Estimated by a model fitted to DFT

Formula; Theory; Remark; Result
Ta2Ni(110)/CuCrO2(1-102) junction; ML-estimated r2SCAN+rVV10; this method failed a lab check: work of separation; work per unit area to separate the interface into two free surfaces 3.05 J m⁻²
Sn-terminated SrSnO3(010)/Li(110) interface; ML-estimated r2SCAN+rVV10; this method failed a lab check: a work of adhesion's change between two substrates; reversible work per unit area to separate the interface into two free surfaces 3.09 J m⁻²
Cd2GeAs4(001)/MgSc2S4(100) junction; ML-estimated r2SCAN+rVV10; -; work per unit area to separate the interface into two free surfaces 0.61 J m⁻²
P63/mmc Zn(0001) on Pn-3m Ag2O(100); ML-estimated r2SCAN+rVV10; this method failed a lab check: work of separation; work per unit area to separate the interface into two free surfaces 2.06 J m⁻²
SrTl(111)/Na2Te(111) junction; ML-estimated r2SCAN+rVV10; this method failed a lab check: work of separation; work per unit area to separate the interface into two free surfaces 0.47 J m⁻²
Zr2InN(0001)/Mo3B2(110) junction; ML-estimated r2SCAN+rVV10; -; work per unit area to separate the interface into two free surfaces 5.38 J m⁻²
Pd(111)/InS(010) junction; ML-estimated r2SCAN+rVV10; this method failed a lab check: work of separation; work per unit area to separate the interface into two free surfaces 2.29 J m⁻²
ScPt(110)/PrNbO4(22-1) junction; ML-estimated r2SCAN+rVV10; this method failed a lab check: work of separation; work per unit area to separate the interface into two free surfaces 1.57 J m⁻²
LaPd3(110)/SrCl2(110) junction; ML-estimated r2SCAN+rVV10; this method failed a lab check: work of separation; work per unit area to separate the interface into two free surfaces 0.75 J m⁻²
Bi3Se4(0001)/NdGa2(10-11) junction; ML-estimated r2SCAN+rVV10; -; work per unit area to separate the interface into two free surfaces 1.44 J m⁻²
PdSi(111)/Zr2Si(001) junction; ML-estimated r2SCAN+rVV10; -; work per unit area to separate the interface into two free surfaces 3.87 J m⁻²
RhSi(001)/Cu3Au(111) interface; ML-estimated r2SCAN+rVV10; this method has passed no lab check, and failed one on pairs that react; reversible work per unit area to separate the interface into two free surfaces 2.71 J m⁻²